Properties predicted by machine learning for known or invented materials (not calculations).

## cubic Rb2AgErH6 (Fm-3m), hydrogen monovacancy (V_H)
ML-DFT-HSE06 results
remark: further charges may be stable; 4f levels left out
ε(0/-1) − Ev: 2.86 eV